Estimated by a model fitted to DFT

Crystal; Theory; Remark; Work of separation W_sep [J/m²]
TmMg(100) on Y₂MoO₆(010); ML-predicted r²SCAN+rVV10; this method failed a lab check: work of separation; 3.4
NbAu₂(101̄0) on PbS(110); ML-predicted r²SCAN+rVV10; this method failed a lab check: work of separation; 2.1
ErMg(111) on LuRh₂(111); ML-predicted r²SCAN+rVV10; -; 4.2